formula & symmetry & method & lateral contraction ratio ν \\
\hline
Pt$_{3}$Mo intermetallic & Cm & ML-DFT (r2SCAN) & 0.33 \\